Machine-learning estimates, not calculations

Task: estimate the ML-estimated HSE06 result for the nearest-neighbour pair of an extra F atom between lattice sites and the W-on-Zr substitution in monoclinic ZrO2 (remark: shallow levels aren't counted).
Answer: +1/0 ionization level above the VBM 3.15 eV

Q: What does ML-HSE06 give for interstitial Be paired with the As-on-N substitution at nearest-neighbour distance in wurtzite AlN (remark: shallow levels aren't counted)?
A: The ε(+2/0) referenced to the valence band edge is 3.79 eV.

Q: What does ML-HSE06 give for the K_Si substitutional defect adjacent to As occupying one Si site in quartz (SiO2) (P3221) (remark: shallow levels aren't counted)?
A: The -1/-2 level, VBM-referenced is 3.02 eV.

Task: estimate the ML-estimated HSE06 result for an extra N atom between lattice sites paired with an extra N atom between lattice sites at nearest-neighbour distance in monoclinic HfO2 (remark: shallow levels aren't counted).
Answer: ε(+4/+2) above the valence band maximum 1.18 eV

Q: What does ML-predicted HSE06 give for a C atom occupying a N site next to Sr at a Ga site in wurtzite GaN (P63mc) (remark: shallow levels aren't counted)?
A: The ε(0/-1) − E_V is 1.02 eV.

Task: estimate the ML-predicted HSE06 result for one B atom in place of a host Zr atom next to Y occupying one Zr site in HfZrO4 (Pc) (an ordered alloy) (remark: shallow levels aren't counted).
Answer: energy of the +1/0 transition above the valence band top 0.69 eV

Q: What does estimated HSE06 hybrid DFT give for Cr at an interstitial site paired with vanadium at an interstitial site in 4H-carborundum (remark: shallow levels aren't counted)?
A: The transition level above valence band (+3/+2) is 0.75 eV.

Q: What does ML-estimated HSE06 give for N on C's site next to interstitial Li in cubic diamond (C) (remark: shallow levels aren't counted)?
A: The (+1/0) level measured from the valence band maximum is 2.31 eV.